Estimates, from a fitted model

Columns: ML-estimated bulk modulus K [GPa]; ML-estimated modulus of rigidity [GPa]
BaSn3Rh is 62, 29.4
Lu0.5Ti0.5Se2 is 47.2, 23.7
Mn3.95CO0.05 is 168, 93
Ta0.7W0.3B is 325, 227
MoGa2 is 148, 78
TlPb2Br5 is 18.8, 8.4
CuFe2Se3 is 38.3, 18.8
Mg0.97SSr0.03 is 75, 51
Cmcm TmRe2PtN is 249, 105
P213 CuSi is 120, 60
Cr2C is 242, 136
S4Ta3 is 112, 60
Ba2Y0.95Sc0.05Cu3O6.85 is 110, 61
Cs0.9Rb0.1LaCr2S8 is 26.0, 14.3
Mo0.23W0.77S2 is 57, 42.7
NdAs2NO9 is 55, 23.8
NaGeS is 29.8, 16.1
Sr2CuTe0.84W0.16O6 is 129, 55
C2/c NaSr4H4N2ClO3 is 40.4, 21.9
KLi4Se3 is 29.1, 18.0
Rb4NdCl7 is 16.4, 7.9
Ti0.85Sc0.15Sb3 is 78, 43.5
Zr5Cr0.8768Mn0.0762Sn3 is 114, 63
Ba2LuZn3O7 is 110, 51